Surrogate-model predictions

Calculations on a lutetium substitutional on hafnium neighboring interstitial carbon in monoclinic HfO2 [P21/c, no. 14] with ML-predicted HSE (remark: shallow levels aren't counted) yield a trap depth Ec − Et (-/2-) of 1.83 eV. Calculations on a magnesium substitutional on aluminum neighboring interstitial chlorine in AlN with ML-HSE yield an Eb (energy released on pairing) for (Mg_Al-Cl_i) (q = -1) from Mg_Al (q = -1) + Cl_i (q = 0) of 0.55 eV. Calculations on a substitutional hafnium dopant neighboring a substitutional oxygen dopant in cubic C [Fd-3m, no. 227] with ML-predicted HSE (remark: shallow levels aren't counted) yield a trap level Et − Ev (-/2-) of 4.53 eV. Calculations on a carbon-on-silicon antisite defect neighboring interstitial chromium in 4H-SiC with surrogate HSE (remark: shallow levels aren't counted) yield a trap level Et − Ev (2+/+) of 1.04 eV. With ML-predicted HSE, we obtain for interstitial nitrogen neighboring the oxygen self-interstitial in monoclinic Ga2O3 (remark: shallow levels aren't counted) a trap level Et − Ev (+/0) of 2.48 eV. With estimated HSE, we obtain for a zinc substitutional on zirconium neighboring interstitial lithium in monoclinic ZrO2 (remark: shallow levels aren't counted) a trap depth Ec − Et (+/0) of 4.24 eV. Calculations on a carbon substitutional on oxygen neighboring a magnesium substitutional on aluminum in theta-Al2O3 with ML-predicted HSE yield an Eb (energy released on pairing) for (C_O-Mg_Al) (q = +1) from C_O (q = +2) + Mg_Al (q = -1) of 1.39 eV. Calculations on a bromine substitutional on nitrogen neighboring an iodine substitutional on nitrogen in GaN with ML-HSE (remark: shallow levels aren't counted) yield a trap level Et − Ev (4+/2+) of 2.21 eV. Calculations on a fluorine substitutional on oxygen neighboring a rhenium substitutional on zirconium in monoclinic HfZrO4 [Pc, no. 7] (an ordered alloy) with ML-estimated HSE (remark: shallow levels aren't counted) yield a trap level Et − Ev (2-/3-) of 5.32 eV. Calculations on Nb on Si's site next to Sc on Si's site in α-quartz SiO2 [P3221] with estimated HSE (remark: shallow levels aren't counted) yield a trap level Et − Ev (+/0) of 0.79 eV. With surrogate r²SCAN, we obtain for interstitial arsenic diffusion in rhombohedral LaAlO3 [R-3c, no. 167] (rhombohedral, q = +5) a migration barrier of 2.49 eV. With ML-estimated HSE, we obtain for Ga on Si's site next to interstitial N in diamond cubic Si [Fd-3m] an Eb (energy released on pairing) for neutral defects of 1.43 eV.